Surrogate-model predictions for materials that may not exist (not first-principles results)

SrSi8B2C16S in C2/m, #12, (001) surface / ML-r²SCAN / ionization energy 2.13 eV
Ag4TeO5 in P42/mnm, #136, (100) surface / ML-r²SCAN / ionization energy 5.71 eV
InBO3 in R32, #155, (10-11) surface / ML-r²SCAN+U / ionization energy 7.12 eV
RhHfSbO6 in Cmmm, #65, (041) surface / ML-r²SCAN / ionization energy 5.84 eV